Estimates, from a fitted model

Columns: ML-estimated forbidden gap [eV]; ML-estimated atomic volume [Å³]; ML-estimated Debye characteristic temperature [kelvin]; ML-estimated optical dielectric constant; ML-estimated thermal conductivity [W/(m K)]
Tl₂Mn₂S₇ (thallium manganese sulfide) = 1.60 22.8 206 7.5 1.2
In₀.₉Ga₀.₁Se (indium gallium selenide) = 1.35 28.1 178 7.6 3.5
SrFe1.4Co0.6As2 (I4/mmm) = 0.36 18.99 264 12 2.2
Ce₀.₀₁La₀.₉₉BiSSeO = 0.47 23.4 215 13 1.2
Ba₂AsBiSe₅ = 1.20 30.2 190 10 0.49
CaMgAl3ZnP5 = 1.81 20.1 434 8 2.9
TbTlSe₂ (terbium thallium selenide) = 1.45 28.7 181 7.8 1.1
Bi₂Te₀.₁₉Se₂.₈₁ = 0.39 28.7 176 23 0.9